Rough figures, taken from calculations and perturbed at random

molybdenite (moly disulfide) [P63/mmc, No. 194], carbon replacing sulfur neighboring carbon replacing sulfur by approximate hybrid DFT (HSE06) → double acceptor level (-1/-2) above Ev 0.69 eV
argutite (germanium(IV) oxide), aluminum replacing germanium neighboring a vacant oxygen site by approximate hybrid DFT (HSE06) → transition level (+1/-1) above Ev 3.32 eV
bixbyite diindium trioxide, fluorine replacing oxygen neighboring nitrogen replacing oxygen by approximate hybrid DFT (HSE06) (remark: F_O–N_O(+5) may not be converged) → transition level (+5/+4) above Ev 0.82 eV
polar orthorhombic hafnium(IV) oxide [Pca21, No. 29], magnesium replacing hafnium neighboring tantalum replacing hafnium by approximate hybrid DFT (HSE06) → binding energy Eb for Mg_Hf^{-2} + Ta_Hf^{0} → (Mg_Hf-Ta_Hf)^{-2} (isolated defects minus complex) -0.06 eV
wurtzite aluminium nitride, titanium replacing aluminum neighboring the hydrogen interstitial by approximate hybrid DFT (HSE06) → binding energy Eb for Ti_Al^{-1} + H_i^{-1} → (Ti_Al-H_i)^{-2} (isolated defects minus complex) 0.42 eV
wurtzite gallium mononitride [P63mc, No. 186], diffusion of interstitial magnesium, q = +2 by approximate hybrid DFT (HSE06) → 3D migration barrier 1.95 eV
monoclinic zirconium(IV) oxide [P21/c, No. 14], carbon replacing oxygen neighboring niobium replacing zirconium by approximate hybrid DFT (HSE06) (remark: the host may rearrange around C_O–Nb_Zr(+5); C_O–Nb_Zr(+5) may not be converged; the host may rearrange around C_O(+4)) → binding energy Eb for C_O^{+4} + Nb_Zr^{+1} → (C_O-Nb_Zr)^{+5} (isolated defects minus complex) -0.8 eV
wurtzite zinc monoxide [P63mc, No. 186], lithium replacing zinc neighboring nitrogen replacing oxygen by approximate hybrid DFT (HSE06) (remark: the host may rearrange around Li_Zn–N_O(+4); the host may rearrange around Li_Zn–N_O(+2)) → transition level (+4/+2) above Ev 0.32 eV